Machine-learning estimates, not calculations

ML-predicted r2SCAN+rVV10 gives body-centered tetragonal In(101) on tetragonal Nb3B2(111) a work of separation of 2.79 J/m². ML-predicted r2SCAN+rVV10 predicts that hexagonal Nb5N6(0001) on CsCl-type TbZn(111) has a work of separation of 3.67 J/m².